| Crystal | Space group | Functional | Remark | Result |
|---|---|---|---|---|
| orthorhombic ordered In0.25Ga0.75P | Pnnm, #58 | ML-DFT-r2SCAN | - | mean linear CTE at 300 K 5.7 ppm/K |
| monoclinic CaGdMnSbO6 | Pc, #7 | ML-r2SCAN+U | - | estimated band gap 2.57 eV |
| Fm-3m ThP(100) on P213 RuSi(100) | - | ML-r2SCAN+rVV10 with HSE06 band edges | this method failed a lab check | Schottky barrier height for electrons 0.40 eV |
| YCuGaGe2 | Cmmm | ML-DFT-r2SCAN | - | bare plasma frequency ωpl 4.77 eV |